Properties predicted by machine learning.

1. La-terminated X1 oxyorthosilicate-type La2SiO5(010) with a CoAl(110) overlayer: ML-r2SCAN+rVV10 (remark: this method failed a lab check) work of interfacial separation per unit area 1.0 J/m2
2. crystalline Ti3AlC4 on a HfO2 substrate, with 2 O/nm² at the interface: ML-DFT-r2SCAN (remark: a learned potential made the glass) work of separation W_sep without relaxation 3.9 J/m2